Estimates, from a fitted model

For each compound: ML-estimated forbidden gap [eV]; ML-estimated volume per atom V₀ [Å³]
Gd3InSnO7 3.57, 14.77
Cu0.55Ga0.4Ge0.6S2 2.34, 20.2
Rb2La2Sb2O9 4.03, 16.09
AgLuS2 2.56, 21.7
RbGePS4 2.83, 26.6
RbEr2NbS7 1.81, 24.8
K2CuPtS3.4Se0.6 1.30, 23.1
Ge0.16TeIn0.84 0.64, 31.3
Cd3As0.29P1.71 0.46, 23.4
SnBiTe3 0.17, 33.2
Ho2O2Te (holmium oxide telluride) 2.15, 18.84
Ca1.88Sr0.12MgSi2O7 6.99, 12.82
BaPr2ZnTe5 1.22, 32.6
Cu6.4Ag1.6SiS6 1.74, 16.77
Ga0.98Sb1.02Te0.15 0.68, 29.2
PbMo0.97Bi0.03O3 0.86, 13.15